Formula, Symmetry, Theory, Bulk over shear modulus
NiGe₂PdAu₂₅, "P4/mmm, no. 123", ML-r²SCAN, 8.03